These calculated values have been blurred a little, so none is exact

Q: What does approximate HSE06 give for substitutional Al on the Hf sublattice next to a Ta atom occupying a Hf site in o-HfO2 (Pca21) (remark: some electrons of Al_Hf–Ta_Hf(-3) may be the host's own)?
A: The energy of the -2/-3 transition below the conduction band bottom is 1.16 eV.

Task: estimate the approximate HSE06 result for S substituting for N and the V_Al defect on neighbouring sites in wurtzite AlN (remark: S_N–v_Al can rearrange into a lower defect; v_Al can rearrange into a lower defect).
Answer: reaction energy gain for S_N(+1) + v_Al(0) → S_N–v_Al(+1) 1.82 eV

Task: estimate the approximate HSE06 result for the La_Zr-Sr_Zr pair in monoclinic ZrO2.
Answer: binding energy (positive if they attract) (La_Zr(-1) + Sr_Zr(-2) → La_Zr–Sr_Zr(-3)) 0 eV

Task: estimate the approximate HSE06 result for substitutional Sc on the Ga sublattice diffusing with a Ga vacancy in the -3 charge state in GaN (P63mc) (wurtzite).
Answer: migration barrier (within the (0 0 1) plane) 2.2 eV

Task: estimate the approximate r2SCAN result for interstitial Ni carrying total charge 0 in SiC (P63mc) (4H).
Answer: migration barrier (within the (0 0 1) plane) 2.37 eV

Q: What does approximate HSE06 give for a complex of C substituting for O and one C atom in place of a host O atom at nearest-neighbour separation in α-Al2O3 (remark: C_O–C_O(+8) may not be converged; the host may rearrange around C_O–C_O(+8); C_O(+4) may not be converged; a level of C_O–C_O may be missing)?
A: The binding energy (positive if they attract) (C_O(+4) + C_O(+4) → C_O–C_O(+8)) is -1.99 eV.

Q: What does approximate HSE06 give for Ga occupying one Mg site and the Ti_Mg substitutional defect side by side in rock-salt MgO?
A: The pair binding energy at total charge +3 is -0.83 eV.

Task: estimate the approximate HSE06 result for a complex of beryllium replacing a carbon atom and oxygen replacing a carbon atom in diamond (C).
Answer: pair binding energy at total charge -1 5.12 eV